A fitted model's guesses for known or invented materials

Compound  Functional  Density [g/cm³]
non-crystalline As0.44Se0.31Si0.25  an ML model of a learned potential  3.64
non-crystalline Si0.45La0.35Y0.2O1.72  an ML model of a learned potential  4.52
non-crystalline Si0.46Mg0.44Y0.1O1.51  an ML model of a learned potential  2.95
non-crystalline Se0.72Y0.15Te0.13  an ML model of a learned potential  4.63
amorphous Mg70Ta30 oxynitride with 39% N  an ML model of a learned potential  5.18
non-crystalline Si0.69Mg0.31O1.69  an ML model of a learned potential  2.40
amorphous As35Ga12Se53  an ML model of a learned potential  4.43
non-crystalline Se0.73Ge0.16Si0.11  an ML model of a learned potential  3.60
non-crystalline silicon titanium oxynitride (Si0.72Ti0.28O1.172N0.552)  an ML model of a learned potential  2.91
non-crystalline silicon strontium oxynitride (Si0.74Sr0.26O1.244N0.331)  an ML model of a learned potential  3.08
non-crystalline Se0.45K0.28S0.22Si0.05  an ML model of a learned potential  3.63
non-crystalline silicon aluminum yttrium oxynitride (Si0.52Al0.28Y0.2O1.091N0.446)  an ML model of a learned potential  3.31
non-crystalline Si0.87Ti0.08Al0.05O1.97  an ML model of a learned potential  2.20
amorphous Sb26Si8Se66  an ML model of a learned potential  4.65
non-crystalline silicon magnesium yttrium oxynitride (Si0.79Mg0.16Y0.05O0.926N0.592)  an ML model of a learned potential  2.83
non-crystalline Si0.81Ta0.19O2.1  an ML model of a learned potential  3.12
non-crystalline Mg0.73Al0.21Ta0.06O1.2  an ML model of a learned potential  3.51
non-crystalline scandium silicon lanthanum oxynitride (Sc0.5Si0.46La0.04O1.323N0.271)  an ML model of a learned potential  3.37
amorphous Sc57Ta27Sb16 oxide  an ML model of a learned potential  5.13
non-crystalline aluminum silicon yttrium oxynitride (Al0.52Si0.43Y0.05O1.247N0.312)  an ML model of a learned potential  2.89
non-crystalline silicon tantalum yttrium oxynitride (Si0.61Ta0.33Y0.06O1.948N0.124)  an ML model of a learned potential  4.08
non-crystalline Si0.56Al0.28Sr0.16O1.7  an ML model of a learned potential  2.75
non-crystalline germanium aluminum oxynitride (Ge0.67Al0.33O1.573N0.175)  an ML model of a learned potential  3.43
non-crystalline Si0.4Se0.35Ga0.25  an ML model of a learned potential  4.01
amorphous Ge18S82  an ML model of a learned potential  2.22
amorphous Sb27As21Se52  an ML model of a learned potential  4.89
non-crystalline La0.63Si0.32Y0.05O1.66  an ML model of a learned potential  5.21
non-crystalline silicon magnesium oxynitride (Si0.53Mg0.47O0.931N0.399)  an ML model of a learned potential  2.77
non-crystalline Se0.78Ge0.1Sb0.07Ga0.05  an ML model of a learned potential  4.35
a-Si-Ta-O (cation ratio Si:Ta = 97:3)  an ML model of a learned potential  2.34
non-crystalline silicon yttrium tantalum oxynitride (Si0.46Y0.29Ta0.25O1.367N0.408)  an ML model of a learned potential  4.93
non-crystalline S0.37Se0.31Ge0.27Al0.05  an ML model of a learned potential  3.14